Estimated by a model fitted to DFT

[ML-HSE06] C-type Y2O3, complex of As replacing an O atom and a V_O vacancy: binding energy (positive if they attract) (between neutral defects) = 2.39 eV
[ML-HSE06] rutile TiO2, nearest-neighbor pair of a vacancy on the O site and Sc substituting for Ti: complex binding energy, Sc_Ti(-1) + v_O(+1) → Sc_Ti–v_O(0) = -0.03 eV
[ML-predicted HSE06] α-quartz SiO2, one Cu atom in an interstitial position with one Be atom in place of a host Si atom as its nearest neighbour: stabilization energy of the pair in Be_Si(-2) + Cu_i(+1) → Be_Si–Cu_i(-1) = 3.26 eV
[ML-HSE06] ZB GaAs, Te occupying one As site paired with C at an interstitial site at nearest-neighbour distance: binding energy (positive if they attract) (Te_As(+1) + C_i(-1) + e⁻ → Te_As–C_i(-1)) = 0.64 eV
[surrogate HSE06] SiGe, ordered as zinc blende (the real alloy is random), empty Si lattice site directly beside the N_i defect: complex binding energy for total charge 0 = 1.87 eV
[ML-HSE06] crystalline InGaZnO4, with Ga and Zn ordered in rows, N_O-Si_Zn complex: binding energy (positive if they attract) (Fermi level at the valence band's top) = -3.59 eV
[surrogate HSE06] zinc-blende ZnSe, complex of W on the Zn sublattice and the Fe-on-Zn substitution at nearest-neighbour separation: binding energy (positive if they attract) (Fe_Zn(0) + W_Zn(+1) → Fe_Zn–W_Zn(+1)) = 0.19 eV
[estimated HSE06] diamond-cubic Ge (space group Fd-3m), first-neighbour pair formed by substitutional In on the Ge site and Te on the Ge sublattice: defect-pair binding energy for In_Ge(-1) + Te_Ge(+2) → In_Ge–Te_Ge(+1) = 0.89 eV
[ML-predicted HSE06] molybdenite (MoS2) (space group P63/mmc), substitutional Mg on the Mo site in the first coordination shell of Sc substituting for Mo: charge-conserving binding energy for Mg_Mo(-1) + Sc_Mo(-1) → Mg_Mo–Sc_Mo(-2) = 0.44 eV
[surrogate HSE06] wurtzite GaN, C on Ga's site next to Y on Ga's site: neutral-state association energy = 0.75 eV
[ML-HSE06] monoclinic HfO2 (space group P21/c), Cu_i defect with an extra Cu atom between lattice sites as its nearest neighbour: binding energy (positive if they attract) (Fermi level at the host's own trapped hole's level) = -1.6 eV
[ML-estimated HSE06] CuAu-I ordered InGaAs2 (space group P-4m2), substitutional In on the Ga sublattice next to Y in place of one Ga atom, an ordered alloy: binding energy with pair and constituents neutral = -0.05 eV
[ML-HSE06] monoclinic ZrO2, complex of Ca on the Zr site and substitutional Hf on the Zr sublattice: pair binding energy for a Fermi level at mid-gap = 0.02 eV
[ML-predicted HSE06] zinc-blende CdTe (space group F-43m), Y occupying one Cd site directly beside Ba occupying one Cd site: Fermi-level-dependent binding energy at mid-gap = 0 eV
[ML-estimated HSE06] wurtzite AlN (space group P63mc), Al occupying one N site directly beside C substituting for N: complex binding energy, Al_N(+2) + C_N(-1) → Al_N–C_N(+1) = 2.34 eV
[ML-HSE06] β-Ga2O3, interstitial iron beside zinc substituting for gallium: fixed-charge binding energy for Zn_Ga(0) + Fe_i(+2) → Zn_Ga–Fe_i(+2) = 0.61 eV
[ML-predicted HSE06] HfZrO4 (space group Pc), In at a Hf site paired with a C interstitial, an ordered alloy: charge-conserving binding energy for In_Hf(-1) + C_i(0) → In_Hf–C_i(-1) = 0.33 eV
[estimated HSE06] cubic Sc2O3 (space group Ia-3), substitutional Al on the Sc site with one P atom in place of a host Sc atom as its nearest neighbour: complex binding energy, Al_Sc(0) + P_Sc(0) → Al_Sc–P_Sc(0) = 0.4 eV
[ML-predicted HSE06] hexagonal La2O3, Si_O-Ti_La pair: pair binding energy for a Fermi level at the conduction band's bottom = 0.81 eV
[estimated HSE06] cubic ZnS, V_S-K_i pair: binding energy when E_F lies at the valence band's top = -0.5 eV
[estimated HSE06] rutile SnO2 (space group P42/mnm), F_O-Be_i pair: reaction energy gain for F_O(+1) + Be_i(+2) + 2 e⁻ → F_O–Be_i(+1) = -0.32 eV
[ML-HSE06] h-BN (space group P63/mmc), nearest-neighbor pair of an Y atom occupying a B site and substitutional Na on the B sublattice: equilibrium binding energy at the valence band's top = 2.51 eV
[ML-estimated HSE06] diamond cubic Si, S_Si-Be_i pair: energy lowering upon pairing, S_Si(+2) + Be_i(0) → S_Si–Be_i(+2) = 0.96 eV
[surrogate HSE06] argutite (GeO2), one In atom in place of a host Ge atom immediately neighbouring interstitial K: binding energy, neutral complex from neutral partners = 3.93 eV